Calculated results with some random noise added

monoclinic zirconium oxide (space group #14), nitrogen-chlorine pair (NO–ClO) by approximate HSE06 => (-/0) CTL above the VBM 5.2 eV
alpha-Al2O3 (space group R-3c), C on Al's site next to C on Al's site by approximate HSE06 (remark: C_Al–C_Al(-4) may not be converged) => (4-/2-) CTL above the VBM 6.05 eV
HfZrO4 (space group Pc), La on Hf's site next to Ti on Hf's site, an ordered alloy by approximate HSE06 => (2-/-) CTL above the VBM 4.15 eV